Estimated by a model fitted to DFT

orthorhombic Cu3Ge(100) grown on CrB-type TaB(010)
functional: ML-estimated r²SCAN+rVV10
work of separation: 3.91 J/m²

β-Mo2N(101) grown on cubic LaP(100)
functional: ML-estimated r²SCAN+rVV10
remark: this method failed a lab check: work of separation
work of separation: 3.11 J/m²

cubic BaZrO3(100) grown on hexagonal Sc2O2S(0001)
functional: ML-estimated r²SCAN+rVV10
work of separation: 1.36 J/m²

rock-salt PaAs(100) grown on hexagonal CdS(10-10)
functional: ML-estimated r²SCAN+rVV10
remark: this method failed a lab check: work of separation
work of separation: 1.06 J/m²

tetragonal FeNi(101) grown on tetragonal Sn(110)
functional: ML-estimated r²SCAN+rVV10
work of separation: 2.44 J/m²

I41/amd Sn(100) on Pmc21 InGaN2(010) [wurtzite (10-10)]
functional: ML-estimated r²SCAN+rVV10
remark: this method failed a lab check: work of separation
work of separation: 1.75 J/m²

B2 TbMg(100) grown on cubic NaCl(100)
functional: ML-estimated r²SCAN+rVV10
remark: this method failed a lab check: work of separation
work of separation: 0.85 J/m²

fcc Pb(100) grown on rock-salt LiF(100)
functional: ML-estimated r²SCAN+rVV10
remark: this method failed a lab check: work of separation
work of separation: 0.24 J/m²